Predictions of a model fitted to DFT for known or invented materials (not simulated directly)

| formula | symmetry | functional | luminous transmittance of a 10 nm thick film [%] |
|---|---|---|---|
| La2AlIr4As3 | P-4m2, tetragonal | ML-r²SCAN | 30.0 |
| Ba3CoC4 | C2/m | ML-r²SCAN | 45.9 |
| Zn2BiTi | P4/mmm, tetragonal | ML-r²SCAN | 18.6 |
| PtCuC2 | Cmme | ML-r²SCAN | 30.7 |
| Co2NiGe6 | P-3m1 | ML-r²SCAN | 23.3 |
| Al3Ni8Sn3Ru2 | P6_3/m, hexagonal | ML-r²SCAN | 26.3 |
| Na4Cu3Al | Pmm2, orthorhombic | ML-r²SCAN | 48.1 |
| LaY3Sc4Zn12Ag4 | P-3m1, trigonal | ML-r²SCAN | 31.4 |
| Mg5Ni6Ge | Immm, orthorhombic | ML-r²SCAN | 37.5 |
| Pd5Pt4 | I4/mmm, tetragonal | ML-r²SCAN | 19.8 |
| Nb2Co3Zn | P2_1, monoclinic | ML-r²SCAN | 15.4 |
| Mg5Pd2Sn | Pbam | ML-r²SCAN | 24.3 |
| Ba2LaAl2 | Immm, orthorhombic | ML-r²SCAN | 29.3 |
| MgAsN | Cm | ML-r2SCAN+rVV10 | 60.7 |
| BaCaPd4Sn2 | P-6m2 | ML-r²SCAN | 53.4 |
| La3Ir2Pd2Al4 | Immm, orthorhombic | ML-r²SCAN | 26.9 |
| TaNbW4 | P-3m1, trigonal | ML-r²SCAN | 20.1 |
| Li2Pt9Cu | P4/mmm, tetragonal | ML-r²SCAN | 20.0 |
| SnBi2Te3Se3 | Immm, orthorhombic | ML-r2SCAN+rVV10 | 14.3 |
| W5Rh6Co | Immm | ML-r²SCAN | 11.1 |
| BaAuSi | P63/mmc | ML-r2SCAN+rVV10 | 46.8 |
| Zr5Si3N | P6_3/mcm, hexagonal | ML-r²SCAN | 24.2 |
| WTaCoIr | I-4m2 | ML-r²SCAN | 14.5 |
| CaLa2W9 | R-3m, rhombohedral | ML-r²SCAN | 17.1 |